Surrogate-model predictions

* 4H-SiC in P6_3mc, Fe_i–Na_i center: ML-estimated HSE (remark: shallow levels aren't counted) transition level above valence band (+2/+1) 1.58 eV
* α-Al2O3 in R-3c, B_Al–Y_Al center: ML-predicted HSE (remark: shallow levels aren't counted) transition level above valence band (+2/+1) 0.29 eV
* β-Ga2O3, Li_Ga–Be_i center: ML-estimated HSE (remark: shallow levels aren't counted) transition level above valence band (+2/+1) 0.37 eV